Surrogate-model predictions

## Fd-3m TiW(100) [bcc (100)] on P4mm BaTiO3(100)
ML-r²SCAN+rVV10 results
remark: this method failed a lab check: work of separation
interfacial work of separation: 2.92 J/m^2

## Im-3m Na(110) on P63mc GaN(11-20)
ML-r²SCAN+rVV10 results
remark: this method failed a lab check: work of separation
interfacial work of separation: 0.92 J/m^2

## RuAl (110) on B-terminated MgB2 (10−14)
ML-r²SCAN+rVV10 results
remark: this method has passed no lab check, and failed one on pairs that react
interfacial work of separation: 2.81 J/m^2

## Fm-3m NbN(100) on F-43m ScPtSb(100)
ML-r²SCAN+rVV10 results
remark: this method failed a lab check: work of separation
interfacial work of separation: 1.64 J/m^2